Please note that all values here are machine-learned estimates of the indicated method's results, not actual calculations or measurements. Some random noise has been added.

For Pt(111)/tetragonal zirconia-type HfO$_2$(101) with oxygen at a coverage of 0.71 ML between film and substrate (remark: not checked against measurements), the relaxed work of separation (cost per unit area of detaching the film, with the impurity on the more favourable face) expected from ML-estimated DFT-r2SCAN is 0.05 J/m².
Method: ML-estimated DFT-r2SCAN; property: relaxed film-substrate work of separation; structure: an overlayer of Al(111) on Zr-terminated ZrB$_2$(0001) with an amount of oxygen equivalent to 0.44 ML at the buried interface (remark: not checked against measurements); value: 1.42 J/m².
System: the Cu_i–V_O pair in ceria (CeO2) (Fm-3m); functional: ML-estimated DFT-HSE06; binding energy for neutral defects (positive if bound): 1.4 eV.
Going by ML-estimated DFT-r2SCAN, the film-substrate work of separation (including relaxation, with the impurity remaining on the surface where it is more stable) for a film of Ca(001) on ReB$_2$(11$\bar{2}$0) with 3.6 atoms of hydrogen per square nanometre at the interface (remark: not checked against measurements) should be 2.7 J/m².
The ML-estimated DFT-HSE06 functional places the binding energy (positive if they attract) (between neutral defects) for a nearest-neighbor Zr_Ge–Cu_Ge pair in Ge at about 1.5 eV.
Based on ML-estimated DFT-HSE06, the pair binding energy (neutral charge states, negative if unbound) for the nearest-neighbour pair of a single platinum adatom and barium occupying one Mo site in 1L MoS$_2$ is estimated at 2.6 eV.
Modelling a substitutional bismuth atom placed at the Gd$_3$Si$_5$ (AlB2 type with ordered vacancies)-on-Si(110) interface (remark: an idealized interface) with ML-estimated DFT-r2SCAN, one finds that the segregation energy is -1.4 eV.
What does ML-estimated DFT-r2SCAN give for the best-site segregation energy (interface minus semiconductor interior) of a single manganese interstitial at the interface of Ge(110) with an overlayer of Ru$_2$Si (Co2Si type) (remark: an idealized interface)? -2.7 eV.
For reference, the ML-estimated DFT-HSE06 Eb (energy released on pairing) for neutral pair from neutral constituents for Al on Ga's site next to interstitial Ta in zinc-blende GaSb (F-43m) is 0.40 eV.
With ML-estimated DFT-r2SCAN, the impurity-modified work of separation for the Re(0001)/Ta-terminated Ta$_2$B(001) stack with sulfur impurities at 4.0e14 cm⁻² between the layers (remark: not checked against measurements) is about 2.92 J/m².
Modelling the K(110)-on-YB$_6$(111) interface carrying 6.9e14 nitrogen atoms per square centimetre (remark: not checked against measurements) with ML-estimated DFT-r2SCAN, one finds that the relaxed work of separation is 1.5 J/m².
For a system consisting of a cluster of one Se and two B substituted next to a vacancy in Si (elemental silicon), the ML-estimated DFT-HSE06 full dissociation energy (cost of separating the cluster into a vacancy and individual dopants, all neutral) is 4.00 eV.
For the NSn2V complex in α-Ge, ML-estimated DFT-HSE06 gives the full dissociation energy (cost of separating the cluster into a vacancy and individual dopants, all neutral) as about 2.9 eV.
This section concerns platinum at an interstitial site added to a complex of one vacancy and four In on adjoining lattice sites in diamond cubic Si (Fd-3m) (remark: all defects neutral), whose interstitial trapping energy in ML-estimated DFT-HSE06 is about 1.6 eV.
In the case of Nb<sub>Si</sub>–Hf<sub>i</sub> in elemental silicon-I, the complex binding energy for neutral defects (> 0 is attractive) from ML-estimated DFT-HSE06 is 1.8 eV.
With ML-estimated DFT-r2SCAN, the segregation energy (minimum dopant energy over interface sites minus its energy within the semiconductor) for one zinc atom in an interstitial position where PtGe$_2$ meets Ge(100) (remark: an idealized interface) is about -2.55 eV.
Note that the ML-estimated DFT-r2SCAN relaxed separation energy per unit area for a layer of CoAl(110) on a substrate of WSi-terminated W$_5$Si$_3$(110) with a sheet density of 3.0e14 sulfur atoms per cm² sandwiched between them (remark: not checked against measurements) is about 2.23 J/m².
